Output of a DFT surrogate for materials that may not exist (not first-principles results).

ML-r²SCAN+rVV10 gives a-Se0.72Hf0.14W0.14 (remark: a learned potential made the glass) a formation energy relative to the pure elements of -0.74 eV/atom.

ML-r²SCAN+rVV10 gives amorphous Hf59Si29Al12 oxide (remark: a learned potential made the glass) a formation energy relative to the pure elements of -3.42 eV/atom.

ML-r²SCAN+rVV10 gives a-GeTiHfOx (Ge:Ti:Hf = 51:46:3) (remark: a learned potential made the glass) a formation energy relative to the pure elements of -2.48 eV/atom.

ML-r²SCAN+rVV10 gives amorphous Te60Ti24Si16 oxide (remark: a learned potential made the glass) a formation energy relative to the pure elements of -1.89 eV/atom.

ML-r²SCAN+rVV10 gives amorphous As11Se84Te5 (remark: a learned potential made the glass) a formation energy relative to the pure elements of 0.07 eV/atom.

ML-r²SCAN+rVV10 predicts that amorphous N74H26 at 1.646 g/cm³ (remark: a learned potential made the glass) has a formation energy relative to the pure elements of -0.06 eV/atom.

ML-r²SCAN+rVV10 gives a-Si0.51Y0.32B0.17Ox (remark: a learned potential made the glass) a formation energy relative to the pure elements of -3.19 eV/atom.

ML-r²SCAN+rVV10 predicts that amorphous Hf74Ta14La12 oxide (remark: a learned potential made the glass) has a formation energy relative to the pure elements of -3.66 eV/atom.

ML-r²SCAN+rVV10 predicts that a-SnGeHfOx (Sn:Ge:Hf = 43:41:16) (remark: a learned potential made the glass) has a formation energy relative to the pure elements of -2.01 eV/atom.

ML-r2SCAN predicts that Al0.53Au0.3Ti0.17 amorphous alloy (remark: a learned potential made the glass) has a formation energy relative to the pure elements of -0.37 eV/atom.

ML-r²SCAN+rVV10 predicts that amorphous aluminum silicon oxynitride (Al0.65Si0.35O1.346N0.219) (remark: a learned potential made the glass) has a formation energy relative to the pure elements of -2.81 eV/atom.

ML-r²SCAN+rVV10 predicts that a-Sr0.45Al0.36Zr0.19Ox (remark: a learned potential made the glass) has a formation energy relative to the pure elements of -3.33 eV/atom.